# Properties predicted by machine learning for possibly hypothetical materials (not simulated directly)

A neutral Al-site vacancy in tetragonal PrAl2Ge2 (I4/mmm, tetragonal) (Al-rich) was studied in ML-r²SCAN, where its E$_{form}$ equals -0.23 eV. Within ML-r²SCAN, a neutral Zn vacancy in Sc2CuZn (Fm-3m) (Zn-rich) is found to have an E$_{form}$ of 1.66 eV. Within ML-r²SCAN, a neutral platinum vacancy in orthorhombic PtSi$_2$Ag (Cmcm) (Pt-rich regime) is found to have an E$_{form}$ of 2.75 eV. Within ML-r²SCAN+rVV10, a neutral copper vacancy in monoclinic ordered CuBTe$_{0.5}$S$_{1.5}$ (C2) (Cu-rich regime) is found to have an E$_{form}$ of 0.17 eV. Within ML-r²SCAN, a neutral oxygen vacancy in monoclinic copper metavanadate (CuV$_2$O$_6$) (C2) (O-rich regime) is found to have an E$_{form}$ of 2.64 eV. Within ML-r²SCAN, a neutral Y vacancy in Y3Pt7Cu2 (R-3m) (Y-rich) is found to have an E$_{form}$ of 3.47 eV. A neutral nitrogen vacancy in hexagonal CdV$_4$N$_3$ (P6$_3$/mmc) (N-rich regime) was studied in ML-r²SCAN, where its E$_{form}$ equals 2.25 eV. Within ML-r²SCAN, a neutral V vacancy in V6RuIr (Amm2) (V-rich) is found to have an E$_{form}$ of 3.14 eV. A neutral gallium vacancy in monoclinic Ga$_3$Nb$_4$ (C2/m) (Ga-rich regime) was studied in ML-r²SCAN, where its E$_{form}$ equals 2.41 eV. Within ML-r²SCAN, a neutral oxygen vacancy in monoclinic BaSi(BO$_3$)$_2$ (Pc) (O-rich regime) is found to have an E$_{form}$ of 5.72 eV. A neutral tellurium vacancy in tetragonal Be$_2$GeTe$_4$ (I-4) (Te-rich regime) was studied in ML-r²SCAN, where its E$_{form}$ equals 1.99 eV. Within ML-r²SCAN+rVV10, a neutral barium vacancy in monoclinic BaSnS$_2$ (P2$_1$/c) (Ba-rich regime) is found to have an E$_{form}$ of 6.45 eV.